Surrogate-model predictions

## romarchite (tin(II) oxide), defect pair of Sn-site Si and O-site N
ML-hybrid DFT (HSE06) results
remark: shallow levels aren't counted
donor ionization energy (+/0): 0.41 eV

## ordered zinc blende Si0.5Ge0.5, Mg_i migration, q = 0
estimated hybrid DFT (HSE06) results
migration barrier: 1.43 eV

## 3C-carborundum, defect pair of Si-site N and C-site Ga
ML-hybrid DFT (HSE06) results
complex binding energy (energy released on pairing) for Ga_C^{+} + N_Si^{+} → (Ga_C-N_Si)^{2+}: 1.53 eV

## monoclinic zirconium(IV) oxide (space group P21/c, #14), defect pair of Zr-site Sn and Zr-site Nb
ML-predicted hybrid DFT (HSE06) results
remark: shallow levels aren't counted
(−/2−) thermodynamic transition level below the conduction band edge: 1.05 eV

## monoclinic hafnium(IV) oxide (space group P21/c, #14), defect pair of Be at an interstitial site and Hf-site Ca
ML-hybrid DFT (HSE06) results
complex binding energy (energy released on pairing) for neutral defects: 7.71 eV

## A-type lanthanum sesquioxide, defect pair of Mn at an interstitial site and La-site Be
ML-predicted hybrid DFT (HSE06) results
complex binding energy (energy released on pairing) for Be_La^{-} + Mn_i^{+} → (Be_La-Mn_i)^{0}: 1.48 eV

## diamond-cubic germanium, defect pair of substitutional Pt and substitutional B
surrogate hybrid DFT (HSE06) results
complex binding energy (energy released on pairing) for B_Ge^{-} + Pt_Ge^{-} → (B_Ge-Pt_Ge)^{2-}: -0.31 eV

## wurtzite GaN (space group P63mc), Si on Ga's site next to Y on Ga's site
surrogate hybrid DFT (HSE06) results
complex binding energy (energy released on pairing) for EF at midgap: 0.14 eV